Machine-learning estimates, not calculations

Calculations on the Ce(111)/PdSi(011) (MnP structure) interface with ML-estimated r²SCAN+rVV10 (remark: this method has passed no lab check, and failed one on pairs that react) yield a separation work of 3.17 J/m². Calculations on TaTe2(20-1) grown on Ru7B3(0001) with ML-estimated r²SCAN+rVV10 yield an ideal work of separation (W_sep) of 2.41 J/m². Calculations on TmIn3(100) grown on FeSi(110) with ML-estimated r²SCAN+rVV10 (remark: this method failed a lab check: work of separation) yield an ideal work of separation (W_sep) of 2.62 J/m². With ML-estimated r²SCAN+rVV10, we obtain for Rh(110) grown on AgInTe2(110) (remark: this method failed a lab check: work of separation) an ideal work of separation (W_sep) of 2.49 J/m².